Estimates for ideal, clean interfaces

P63/mmc Re(0001) on R-3m Ba2NF(10-14); ML-r2SCAN+rVV10 (remark: this method failed a lab check: work of separation); separation work 1.44 J/m²
film of cubic YbHg(100) on tetragonal SmSF(001); ML-r2SCAN+rVV10 (remark: this method failed a lab check: work of separation); separation work 1.8 J/m²
film of cubic MgAu(110) on tetragonal CuAl₂(101); ML-r2SCAN+rVV10; separation work 2.07 J/m²
film of hexagonal V₂AlC(101̄0) on hexagonal PdTe(101̄0); ML-r2SCAN+rVV10; separation work 1.4 J/m²
Cd(0001)/YTaO₄(010) interface; ML-r2SCAN+rVV10 (remark: this method failed a lab check: a work of adhesion's change between two substrates); ideal work of separation (W_sep) 0.5 J/m²
Fd-3m Si(110) on I-42m Cu2ZnGeS4(110); ML-r2SCAN+rVV10; separation work 1.47 J/m²
film of hexagonal Tm(0001) on orthorhombic NbB(010); ML-r2SCAN+rVV10; separation work 3.62 J/m²
film of face-centered cubic Ag(110) on wurtz-stannite Cu₂HgSiS₄(010); ML-r2SCAN+rVV10 (remark: this method failed a lab check: work of separation); separation work 0.83 J/m²